Approximate values from a learned model for materials that may not exist.

Calculations on B$_6$PdSc$_2$ (space group Pbam) with ML-r2SCAN yield a reflectance (633 nm) of 44 %.